A fitted model's guesses for materials that may not exist (not first-principles results)

compound & theory & remark & Young's modulus [GPa] \\
\hline
amorphous Ga33Ge28Te24Se15 & ML-r2SCAN+rVV10 & a learned potential made the glass & 48.3 \\
amorphous La34Ge26Sc25Al15 oxide & ML-r2SCAN+rVV10 & a learned potential made the glass & 95 \\
amorphous As53Zr22Te25 & ML-r2SCAN+rVV10 & a learned potential made the glass & 38.2 \\
amorphous Ca32Te68 & ML-r2SCAN+rVV10 & a learned potential made the glass & 28.2 \\
amorphous Si0.79Ti0.21O1.085N0.61 & ML-r2SCAN+rVV10 & a learned potential made the glass & 125 \\
amorphous P10S84Si6 & ML-r2SCAN+rVV10 & a learned potential made the glass & 10.7 \\
amorphous Te41C34Si25 oxide & ML-r2SCAN+rVV10 & a learned potential made the glass & 47.4 \\
amorphous Zn40Ga31In25Zr4 oxide & ML-r2SCAN+rVV10 & a learned potential made the glass & 102 \\
amorphous Si62C38 (density 2.303 g/cm³) & ML-r2SCAN+rVV10 & a learned potential made the glass & 147 \\
amorphous Si47Al40N13 (density 2.613 g/cm³) & ML-r2SCAN+rVV10 & a learned potential made the glass & 138 \\
amorphous 68SnO2-21MgO-11ZnO (mol%) & ML-r2SCAN+rVV10 & a learned potential made the glass & 127 \\
amorphous Al66Ti25Y9 oxide & ML-r2SCAN+rVV10 & a learned potential made the glass & 144 \\
amorphous Ge0.68Si0.32O0.918N0.721 & ML-r2SCAN+rVV10 & a learned potential made the glass & 107 \\
amorphous C81B19 (density 1.629 g/cm³) & ML-r2SCAN+rVV10 & a learned potential made the glass & 148 \\
amorphous Hf0.46Ba0.32Si0.18Zr0.04O1.181N0.333 & ML-r2SCAN+rVV10 & a learned potential made the glass & 83 \\
amorphous Ge24Te61Se15 & ML-r2SCAN+rVV10 & a learned potential made the glass & 18.8 \\
amorphous 24.2In2O3-46ZnO-29.8SnO2 (mol%) & ML-r2SCAN+rVV10 & a learned potential made the glass & 109 \\
amorphous Si42N21Cu31C6 (density 2.020 g/cm³) & ML-r2SCAN+rVV10 & a learned potential made the glass & 101 \\
amorphous 48.1PbO-42.6ZrO2-9.3Al2O3 (mol%) & ML-r2SCAN+rVV10 & a learned potential made the glass & 60 \\
amorphous 76Al2O3-14La2O3-10Y2O3 (mol%) & ML-r2SCAN+rVV10 & a learned potential made the glass & 124 \\
amorphous 57.1In2O3-21.4Y2O3-21.4GeO2 (mol%) & ML-r2SCAN+rVV10 & a learned potential made the glass & 105 \\
amorphous 52.1Al2O3-31.9SiO2-16La2O3 (mol%) & ML-r2SCAN+rVV10 & a learned potential made the glass & 106 \\
amorphous Hf82Co18 oxide & ML-r2SCAN+rVV10 & a learned potential made the glass & 144 \\
amorphous 42.5In2O3-31.3SnO2-19.4BaO-6.7Bi2O3 (mol%) & ML-r2SCAN+rVV10 & a learned potential made the glass & 86 \\
amorphous 25.7B2O3-43.4SiO2-25TeO2-5.9Al2O3 (mol%) & ML-r2SCAN+rVV10 & a learned potential made the glass & 44.7 \\
amorphous Ge29In11S60 & ML-r2SCAN+rVV10 & a learned potential made the glass & 28.6 \\
amorphous Ti84H12C4 (density 2.339 g/cm³) & ML-r2SCAN+rVV10 & a learned potential made the glass & 111 \\
amorphous 74GeO2-10ZnO-10SiO2-6TiO2 (mol%) & ML-r2SCAN+rVV10 & a learned potential made the glass & 49.0 \\
Ni34Co36Fe25B5 glass & ML-DFT (r2SCAN) & a learned potential made the glass; the modulus is about 15% above a fully relaxed glass's & 144 \\
Fe59Zn30B11 glass & ML-DFT (r2SCAN) & a learned potential made the glass; the modulus is about 15% above a fully relaxed glass's & 120 \\
amorphous Sc0.95Al0.05O1.186N0.209 & ML-r2SCAN+rVV10 & a learned potential made the glass & 143 \\
amorphous Ta0.64Y0.36O1.504N0.424 & ML-r2SCAN+rVV10 & a learned potential made the glass & 116 \\